Rough figures, taken from calculations and perturbed at random.

In approximate r2SCAN meta-GGA, the binding energy of the complex ((N_{O}–Zn_{Al})[-2] from N_{O}[-1] + Zn_{Al}[-1], positive = bound) associated with the Zn-N pair (Zn_{Al}–N_{O}) in corundum (alumina) is about -0.63 eV.
For reference, the approximate HSE06 hybrid DFT binding energy of the complex (E_F at the VBM, positive = bound) for interstitial H next to interstitial H in Cu2O (Pn-3m) is 0.3 eV.
The table lists the approximate r2SCAN meta-GGA binding energy of the complex ((V_{Sn}–H_{i})[0] from V_{Sn}[-1] + H_{i}[+1], positive = bound) for the H-vacancy pair (H_{i}–V_{Sn}) in rutile tin dioxide (P4_2/mnm) (remark: the host may rearrange around v_Sn–H_i(0); v_Sn–H_i can rearrange into a lower defect; the host may rearrange around v_Sn(-1); v_Sn can rearrange into a lower defect) as 2.73 eV.
Approximate PBE0 binding energy of the complex ((Sc_{Hf}–V_{O})[-1] from Sc_{Hf}[-1] + V_{O}[0], positive = bound) for Sc on Hf's site next to a vacancy of O in HfO2 (Pca21): about -0.10 eV.
Approximate HSE06 hybrid DFT | the vacancy-In pair (V_{O}–In_{Sn}) in α-tin monoxide | binding energy of the complex (E_F at the CBM, positive = bound) | about -0.20 eV
Checked the approximate HSE06 hybrid DFT binding energy of the complex (E_F at midgap, positive = bound) for the H-Mg pair (H_{i}–Mg_{Zr}) in monoclinic zirconia (P2_1/c) and got 1.0 eV.
[approximate HSE06 hybrid DFT] The binding energy of the complex (E_F at the CBM, positive = bound) for the N-N pair (N_{Se}–N_{Se}) in 2H-tungsten diselenide (remark: N_Se–N_Se(-2) has its parts in two layers) is about 0.03 eV.
At the approximate HSE06 hybrid DFT level, the binding energy of the complex ((C_{O}–Ca_{Hf})[-4] from C_{O}[-2] + Ca_{Hf}[-2], positive = bound) for the Ca-C pair (Ca_{Hf}–C_{O}) in monoclinic hafnium oxide (P2_1/c) is -2.03 eV.
For the Zn-La pair (Zn_{Al}–La_{Al}) in corundum (alumina) (remark: La_Al–Zn_Al(+3) may not be converged; the host may rearrange around La_Al–Zn_Al(+3)), the binding energy of the complex ((La_{Al}–Zn_{Al})[+3] from La_{Al}[+2] + Zn_{Al}[+1], positive = bound) expected from approximate HSE06 hybrid DFT is 0.21 eV.
Checked the approximate r2SCAN meta-GGA binding energy of the complex ((Ge_{La}–V_{La})[-4] from Ge_{La}[-1] + V_{La}[-3], positive = bound) for the vacancy-Ge pair (V_{La}–Ge_{La}) in A-lanthanum oxide (remark: the host may rearrange around Ge_La–v_La(-4); Ge_La–v_La(-4) may not be converged; Ge_La–v_La can rearrange into a lower defect) and got 0.13 eV.
Note that the approximate r2SCAN meta-GGA binding energy of the complex ((Al_{Hf}–Sc_{Hf})[0] from Al_{Hf}[0] + Sc_{Hf}[0], positive = bound) for the Sc-Al pair (Sc_{Hf}–Al_{Hf}) in HZO (Pc, alloy in an ordered configuration) (remark: the host may rearrange around Al_Hf–Sc_Hf(0)) is 0.8 eV.
Note that the approximate HSE06 hybrid DFT binding energy of the complex ((N_{S}–V_{W})[0] from N_{S}[0] + V_{W}[0], positive = bound) for N on S's site next to a vacancy of W in 2H-WS2 (P63/mmc) is 0.09 eV.
The table lists the approximate PBE0 binding energy of the complex ((Y_{Hf}–Li_{i})[-2] from Y_{Hf}[-1] + Li_{i}[-1], positive = bound) for the Li-Y pair (Li_{i}–Y_{Hf}) in monoclinic hafnium oxide (P2_1/c) (remark: some electrons of Y_Hf–Li_i(-2) may be the host's own; some electrons of Li_i(-1) may be the host's own) as about -0.25 eV.
What does approximate HSE06 hybrid DFT give for the binding energy of the complex (E_F at the CBM, positive = bound) of the C-Ge pair (C_{i}–Ge_{C}) in carbon (Fd-3m) (remark: Ge_C–C_i(-2) may not be converged)? 2.58 eV.
